Rough figures, taken from calculations and perturbed at random

4H-SiC, Sc on Si's site next to a vacancy of Si; approximate HSE06 (remark: Sc_Si–v_Si(-1) can rearrange into a lower defect; Sc_Si–v_Si can rearrange into a lower defect; v_Si can rearrange into a lower defect); pair binding energy (Sc_Si(-1) + v_Si(0) → Sc_Si–v_Si(-1)) 0.31 eV
GaN in P63mc, +4 state of Ge atom at an interstitial site, wurtzite; approximate r2SCAN (remark: In r2SCAN a form with the displaced host atom further from the guest, or the host further rearranged, lies up to 0.5 eV below the lowest compact form); migration energy (within the (0 0 1) plane) 2.03 eV
BN in F-43m, interstitial Ca atoms carrying total charge +2, zinc-blende; approximate r2SCAN (remark: In r2SCAN a form with the displaced host atom further from the guest, or the host further rearranged, lies up to 0.3 eV below the lowest compact form); activation energy for migration (in all three dimensions) 1.92 eV
HfZrO4 in Pc, single Ga atom replacing Hf immediately neighbouring one F atom in place of a host O atom, an ordered alloy; approximate HSE06; binding energy of the 0 complex -0.15 eV